# Output of a DFT surrogate (not first-principles results)

MgPt₆Si (P4/mmm)
functional: ML-r²SCAN
compression modulus: 233 GPa

InAlN (In content 12.5%)/GaN interface grown on Al₀.₉₃₇₅Ga₀.₀₆₂₅N(0001)
functional: ML-HSE06 + SOC
remark: this method failed a lab check
valence band lineup (In₀.₁₂₅Al₀.₈₇₅N measured from GaN): -0.51 eV

Na₂Ba(SeO₄)₂·2H₂O (P1̄)
functional: ML-r2SCAN+U
mh*: 10.9 m_0

chalcopyrite magnesium germanium phosphide, Vac_Mg migration, ion charge: 2, path: the easiest
functional: ML-r2SCAN on a learned potential's paths
migration energy barrier: 0.64 eV

LaMgZrGe₂Pd₄ (I4/mmm)
functional: ML-r²SCAN
free-carrier plasma frequency: 3.65 eV

C₉H₉BrO (111̄) surface (P2₁/c)
functional: ML-r²SCAN
ionisation energy: 5.52 eV

Si–Zn–O glass (31.3 at.% Si, 3.1 at.% Zn and 65.6 at.% O)
functional: ML-r²SCAN
remark: a learned potential made the glass
low-frequency dielectric constant: 4.22

Cu₃Zn₂Ga (Pmma)
functional: ML-r²SCAN
predicted bandgap energy: 0.00 eV

trigonal CaCd₂As₂(0001)/cubic BAs(110) interface
functional: ML-r2SCAN+rVV10
remark: this method failed a lab check
W_sep: 0.61 J/m²

MgTi₃C₂P₂ (I4/mmm)
functional: ML-r²SCAN
predicted bandgap energy: 0.00 eV

cubic NbIr₃(100)/trigonal Ag₂BaS₂(0001) interface
functional: ML-r2SCAN+rVV10
remark: this method failed a lab check
W_sep: 2.07 J/m²

Y6BeC5 (P63/mcm)
functional: ML-r2SCAN+rVV10
heat of formation: -0.32 eV per atom